Surrogate-model predictions

ML-r2SCAN+rVV10 predicts that Fd-3m LaNi2(100) on P-31m Ta2N(10-10) has an ideal work of separation of 3.6 J m⁻².
ML-r2SCAN+rVV10 predicts that bcc Li(100) on top of trirutile MgTa₂O₆(101) (remark: this method failed a lab check: work of separation) has an ideal work of separation of 1.5 J m⁻².
ML-r2SCAN+rVV10 predicts that bcc Nb(100) on top of β-In₂S₃(001) (remark: this method failed a lab check: work of separation) has an ideal work of separation of 3.3 J m⁻².
ML-r2SCAN+rVV10 predicts that bcc Cs(110) on top of bcc Ta(110) has an ideal work of separation of 0.8 J m⁻².